Learned estimates of DFT results for materials that may not exist (not calculations)

| Crystal | Symmetry | Functional | Remark | Result |
|---|---|---|---|---|
| InAs₀.₉₃₇₅Sb₀.₀₆₂₅/In₀.₆₈₇₅Ga₀.₃₁₂₅As interface, (001) orientation, at the in-plane lattice constant of InP | - | ML-HSE06 + spin-orbit coupling | this method failed a lab check | valence band lineup (first layer measured from the second layer) 0.20 eV |
| crystalline Mo₃NbN₄ electrode on a-HfO₂ | - | ML-DFT-r2SCAN | a learned potential made the glass; this method failed a lab check | effective work function (EWF) 3.87 eV |
| CdAl3Sb5 | P21 | ML-r²SCAN+rVV10 | - | formation energy per atom -0.13 eV/atom |
| ordered Sr₂Si₀.₅Ge₀.₅ | P2₁2₁2 | ML-r²SCAN and r²SCAN+rVV10 | - | ε(0) 23.9 |
| IrTe5 | C2/m | ML-r²SCAN, from the Fermi surface | - | average plasma frequency 4.48 eV |
| AuZn | Pm-3m | ML-DFT-r2SCAN | - | electron-phonon resistivity at 300 K 9.4 μΩ·cm |
| Ge(111)/As₂Te₃(001) interface | - | ML-r²SCAN+rVV10 | this method failed a lab check | work of separation 1.00 J m-2 |
| Cu(IO3)2 | Pbcn | ML-r²SCAN+rVV10 | - | m_h 6.4 m0 |
| amorphous Nd0.7Al0.3O1.09N0.27 on SiGe | - | ML-r²SCAN with hybrid band edges | a learned potential made the glass; this method failed a lab check; 4f levels left out | electron barrier height 1.73 eV |
| largely disordered AlBe electrode on a-Al₂O₃ | - | ML-DFT-r2SCAN | a learned potential made the glass | unrelaxed interfacial separation energy per unit area 2.07 J m-2 |
| LiNbO₃(11−20)/Co(0001) interface | - | ML-r²SCAN+rVV10 with HSE06 band edges | - | electron injection barrier 1.05 eV |
| In₀.₄₃₇₅Ga₀.₅₆₂₅As/InP interface, (110) orientation, at the in-plane lattice constant of In₀.₅Ga₀.₅As | - | ML-HSE06 + spin-orbit coupling | this method failed a lab check | valence band lineup (first layer measured from the second layer) 0.43 eV |
| Hf-terminated HfB₂(0001)/CoAl(110) interface | - | ML-r²SCAN+rVV10 | this method failed a lab check | work of separation 4.71 J m-2 |
| BaLiMg₇Zr₈Ni₇Rh₈(0 0 1) slab | Pmm2 | ML-DFT-r2SCAN | - | surface energy σ 0.26 J m-2 |
| V5Si2Bi2 | Cmce | ML-DFT-r2SCAN | - | formation energy per atom -0.26 eV/atom |
| MoAl₅/4H-SiC(0001) Schottky contact | - | ML-r²SCAN with HSE06 band edges | this method failed a lab check | electron injection barrier 1.43 eV |